Estimates from a network trained on simulations for materials that may not exist:

We ran ML-r2SCAN on a learned potential's paths on Ag migration by the vacancy mechanism in Sr2Ag2OSF2 [P4mm] (charge: 1, path: the easiest) and found that its diffusion barrier is 0.0 eV. We ran ML-HSE06 on a learned potential's paths on Cs_i diffusion in Cs2HgSiS4 [Pmn21, #31] (ion charge: 1, path: the easiest) and found that its diffusion barrier is 0.1 eV. When tellurium vacancy migration in NbSbTe [Immm, #71] (path: the easiest) is calculated with ML-r2SCAN on a learned potential's paths, the diffusion barrier is 1.8 eV. When Ba migration by the vacancy mechanism in Ba12CoPd5 [C2/m] (path: the easiest) is calculated with ML-r2SCAN+rVV10 on a learned potential's paths, the diffusion barrier is 0.6 eV. We ran ML-HSE06 on a learned potential's paths on Se_i diffusion in CdGaAsSe [R3m, #160] (path: the easiest) and found that its diffusion barrier is 0.5 eV. We ran ML-r2SCAN+rVV10 on a learned potential's paths on germanium vacancy migration in Ge4TeS3 [P-1, #2] (ion charge: 2, path: the easiest) and found that its diffusion barrier is 0.8 eV. We ran ML-r2SCAN on a learned potential's paths on Ag migration by the vacancy mechanism in SrAgCuGeS4 [I-4] (charge: 1, path: the easiest) and found that its diffusion barrier is 0.5 eV. When oxygen vacancy migration in Cs2CdCoO4 [I-4, #82] (ion charge: -2, path: the easiest) is calculated with ML-r2SCAN on a learned potential's paths, the diffusion barrier is 0.9 eV. We ran ML-r2SCAN+U on a learned potential's paths on Na_i diffusion in Cr2Na2O7 [Fd-3m, #227] (ion charge: 3, path: the easiest) and found that its diffusion barrier is 0.4 eV. We ran ML-r2SCAN on a learned potential's paths on Hg_i diffusion in Ta5Hg [C2/m, #12] (path: the easiest) and found that its diffusion barrier is 0.2 eV. When sodium vacancy migration in Na2ZnS2 [Ibam, #72] (ion charge: 1, path: the easiest) is calculated with ML-r2SCAN on a learned potential's paths, the diffusion barrier is 0.3 eV. When Cd migration by the interstitial mechanism in CdS [P63mc] (charge: 2, path: the easiest) is calculated with ML-r2SCAN+rVV10 on a learned potential's paths, the diffusion barrier is 0.5 eV. We ran ML-r2SCAN on a learned potential's paths on gallium vacancy migration in Ga2(CN2)3 [R-3c, #167] (ion charge: 3, path: the easiest) and found that its diffusion barrier is 1.5 eV. When strontium vacancy migration in Sr5P4O15 [P-3c1, #165] (ion charge: 2, path: the easiest) is calculated with ML-HSE06 on a learned potential's paths, the diffusion barrier is 1.3 eV. When oxygen vacancy migration in Y2O3 (yttria) [Ia-3, #206] (ion charge: -2, path: the easiest) is calculated with ML-HSE06 on a learned potential's paths, the diffusion barrier is 1.0 eV. When Ag migration by the vacancy mechanism in Ag8TaNb7O24 [R3] (charge: 1, path: the easiest) is calculated with ML-HSE06 on a learned potential's paths, the diffusion barrier is 0.7 eV. When Sr migration by the interstitial mechanism in Sr2SnS4 [P4122] (charge: 2, path: the easiest) is calculated with ML-HSE06 on a learned potential's paths, the diffusion barrier is 0.5 eV. When In migration by the interstitial mechanism in Ga7InP8 [F-43m] (charge: 3, path: the easiest) is calculated with ML-HSE06 on a learned potential's paths, the diffusion barrier is 0.9 eV. When technetium vacancy migration in CaTc(BO3)2 [R-3, #148] (ion charge: 2, path: the easiest) is calculated with ML-HSE06 on a learned potential's paths, the diffusion barrier is 3.1 eV. We ran ML-r2SCAN on a learned potential's paths on Ni migration by the interstitial mechanism in Ni6PdO8 [Fm-3m] (charge: 2, path: the easiest) and found that its diffusion barrier is 1.8 eV. When zinc vacancy migration in MoZn5 [P6322, #182] (path: the easiest) is calculated with ML-r2SCAN on a learned potential's paths, the diffusion barrier is 0.5 eV. When oxygen vacancy migration in Ca4CePb3O12 [I4mm, #107] (ion charge: -2, path: the easiest) is calculated with ML-r2SCAN on a learned potential's paths, the diffusion barrier is 0.7 eV. We ran ML-r2SCAN+U on a learned potential's paths on calcium vacancy migration in Ca6InCr(BO3)6 [R-3, #148] (ion charge: 2, path: the easiest) and found that its diffusion barrier is 1.6 eV. We ran ML-HSE06 on a learned potential's paths on Mg_i diffusion in LiNbO3-type magnesium metastannate (ion charge: 2, path: the easiest) and found that its diffusion barrier is 2.3 eV. When copper vacancy migration in Y4Cu5As8 [Amm2, #38] (path: the easiest) is calculated with ML-r2SCAN on a learned potential's paths, the diffusion barrier is 0.6 eV. We ran ML-r2SCAN on a learned potential's paths on Cs migration by the vacancy mechanism in CsAlO2 [R-3m] (charge: 1, path: the easiest) and found that its diffusion barrier is 0.5 eV. We ran ML-r2SCAN on a learned potential's paths on C_i diffusion in C13H14O2 [P21, #4] (ion charge: 1, path: the easiest) and found that its diffusion barrier is 0.7 eV. We ran ML-r2SCAN+rVV10 on a learned potential's paths on scandium vacancy migration in Sc16VC10 [P-62m, #189] (path: the easiest) and found that its diffusion barrier is 1.5 eV. When oxygen vacancy migration in CaNb2O6 (calcium metaniobate) [C2221, #20] (ion charge: -2, path: the easiest) is calculated with ML-HSE06 on a learned potential's paths, the diffusion barrier is 0.9 eV. When Ba_i diffusion in BaGa2O4 (barium gallate) [P21, #4] (ion charge: 2, path: the easiest) is calculated with ML-HSE06 on a learned potential's paths, the diffusion barrier is 0.7 eV. We ran ML-r2SCAN on a learned potential's paths on Ag migration by the vacancy mechanism in Ag3AsO4 [P-43n] (charge: 1, path: the easiest) and found that its diffusion barrier is 0.0 eV. When potassium vacancy migration in KPbF3 [Pm-3m, #221] (ion charge: 1, path: the easiest) is calculated with ML-HSE06 on a learned potential's paths, the diffusion barrier is 0.6 eV.